# A fitted model's guesses for possibly hypothetical materials (not calculations)

At the ML-r2SCAN with HSE06 band edges level, Ge on the P site (GeP) in P4 Si3 (P-43m) (in the growth regime where the defect forms most readily) (remark: further charges may be stable) shows a formation energy for EF in the middle of the band gap of 1.06 eV. At the ML-r2SCAN with HSE06 band edges level, P on the S site (PS) in S3 Y2 (Fddd) (in the growth regime where the defect forms most readily) (remark: further charges may be stable) shows a formation energy for EF in the middle of the band gap of 1.60 eV. At the ML-r2SCAN with HSE06 band edges level, antisite Ba on the Sb sublattice (BaSb) in Ba1 In1 Sb1 (Cm) (in the growth regime where the defect forms most readily) (remark: further charges may be stable) shows a formation energy for EF in the middle of the band gap of 2.22 eV. At the ML-r2SCAN with HSE06 band edges level, an O self-interstitial (Oᵢ) in C2 Mg1 O6 Sr1 (P2₁/m) (in the growth regime where the defect forms most readily) (remark: further charges may be stable) shows a formation energy for EF in the middle of the band gap of 1.39 eV.